Machine-learning estimates, not calculations

monoclinic hafnium oxide (space group P21/c), Br–Ti defect pair (Br_O–Ti_Hf) by ML-estimated HSE06 (remark: shallow levels aren't counted) → transition level above valence band (+3/+1) 0.82 eV
wurtzite aluminum nitride (space group P63mc), Sn on the Al site adjacent to vanadium in an interstitial position by surrogate HSE06 (remark: shallow levels aren't counted) → transition level above valence band (+1/0) 3.82 eV
θ-alumina (space group C2/m), As–N defect pair (As_Al–N_O) by ML-estimated HSE06 (remark: shallow levels aren't counted) → transition level above valence band (0/-1) 4.39 eV